* ZrTe₂/ML BiOCl: ML-r²SCAN+rVV10 with HSE06 band edges (remark: this method failed a lab check) Ec − EF at the interface 0.3 eV
* Mg(10-10)/ML SnS₂: ML-r²SCAN+rVV10 with HSE06 band edges (remark: this method failed a lab check) Ec − EF at the interface 0.4 eV
* HfSiS/ML SnS: ML-r²SCAN+rVV10 with HSE06 band edges (remark: this method failed a lab check) Ec − EF at the interface 1.6 eV
* IrO₂(110)/ML Bi₂Se₃: ML-r²SCAN+rVV10 with HSE06 band edges (remark: this method failed a lab check) Ec − EF at the interface -0.2 eV
* NbC(100)/ML PdS₂: ML-r²SCAN+rVV10 with HSE06 band edges (remark: this method failed a lab check) Ec − EF at the interface 0.6 eV
* PdBi₂/ML SnO: ML-r²SCAN+rVV10 with HSE06 band edges (remark: this method failed a lab check) Ec − EF at the interface 1.5 eV
* Tl(10-10)/ML WSSe (Se side down): ML-r²SCAN+rVV10 with HSE06 band edges (remark: this method failed a lab check) Ec − EF at the interface 0.6 eV
* Rh(110)/ML InSe: ML-r²SCAN+rVV10 with HSE06 band edges (remark: this method failed a lab check) Ec − EF at the interface 0.7 eV
* Pb(110)/ML ZrNCl: ML-r²SCAN+rVV10 with HSE06 band edges (remark: this method failed a lab check) Ec − EF at the interface 0.1 eV
* TaC(100)/ML MoSi₂N₄: ML-r²SCAN+rVV10 with HSE06 band edges (remark: this method failed a lab check) Ec − EF at the interface 0.0 eV
* Os(10-10)/ML α-In₂Se₃ (tetrahedral In down): ML-r²SCAN+rVV10 with HSE06 band edges (remark: this method failed a lab check) Ec − EF at the interface 0.2 eV
* monolayer Bi2Te3 on NiTe2: ML-r²SCAN+rVV10 with HSE06 band edges (remark: this method failed a lab check) Ec − EF at the interface -0.4 eV
* Cu(100)/ML α-In₂Se₃ (tetrahedral In down): ML-r²SCAN+rVV10 with HSE06 band edges (remark: this method failed a lab check) Ec − EF at the interface 0.2 eV
* IrTe₂/ML ZrS₂: ML-r²SCAN+rVV10 with HSE06 band edges (remark: this method failed a lab check) Ec − EF at the interface 0.3 eV
* monolayer GaTe on Ru(11-20): ML-r²SCAN+rVV10 with HSE06 band edges (remark: this method failed a lab check) Ec − EF at the interface 0.9 eV
* Tl(10-10)/ML HfSe₂: ML-r²SCAN+rVV10 with HSE06 band edges (remark: this method failed a lab check) Ec − EF at the interface 0.2 eV
* monolayer Sb2Te3 on Td-WTe2: ML-r²SCAN+rVV10 with HSE06 band edges (remark: this method failed a lab check) Ec − EF at the interface 0.3 eV
* Pd(110)/ML BiOBr: ML-r²SCAN+rVV10 with HSE06 band edges (remark: this method failed a lab check) Ec − EF at the interface -0.2 eV
* Ru(11-20)/ML Bi₂Te₃: ML-r²SCAN+rVV10 with HSE06 band edges (remark: this method failed a lab check) Ec − EF at the interface -0.5 eV
* monolayer arsenene on Hf(10-10): ML-r²SCAN+rVV10 with HSE06 band edges (remark: this method failed a lab check) Ec − EF at the interface 1.4 eV
* Ta₂Se/ML MoSSe (S side down): ML-r²SCAN+rVV10 with HSE06 band edges (remark: this method failed a lab check) Ec − EF at the interface 0.1 eV
* Ni(100)/ML MoS₂: ML-r²SCAN+rVV10 with HSE06 band edges (remark: this method failed a lab check) Ec − EF at the interface 0.8 eV
* RhTe₂/ML HfS₂: ML-r²SCAN+rVV10 with HSE06 band edges (remark: this method failed a lab check) Ec − EF at the interface 0.3 eV
* HfN(100)/ML HfSe₂: ML-r²SCAN+rVV10 with HSE06 band edges (remark: this method failed a lab check) Ec − EF at the interface 0.1 eV
* As(0001)/ML BiOI: ML-r²SCAN+rVV10 with HSE06 band edges (remark: this method failed a lab check) Ec − EF at the interface -0.2 eV
* ZrC(100)/ML ZrSe₂: ML-r²SCAN+rVV10 with HSE06 band edges (remark: this method failed a lab check) Ec − EF at the interface 0.2 eV
* HfSiS/ML SnSe: ML-r²SCAN+rVV10 with HSE06 band edges (remark: this method failed a lab check) Ec − EF at the interface 1.3 eV
* monolayer GeS on Rh(100): ML-r²SCAN+rVV10 with HSE06 band edges (remark: this method failed a lab check) Ec − EF at the interface 0.8 eV
* monolayer PtTe2 on VS2: ML-r²SCAN+rVV10 with HSE06 band edges (remark: this method failed a lab check) Ec − EF at the interface 0.9 eV
* NbSe₂/ML WSe₂: ML-r²SCAN+rVV10 with HSE06 band edges (remark: this method failed a lab check) Ec − EF at the interface 1.8 eV
* Ta(110)/ML GaS: ML-r²SCAN+rVV10 with HSE06 band edges (remark: this method failed a lab check) Ec − EF at the interface 1.6 eV
* monolayer SnS on TiN(100): ML-r²SCAN+rVV10 with HSE06 band edges (remark: this method failed a lab check) Ec − EF at the interface 0.3 eV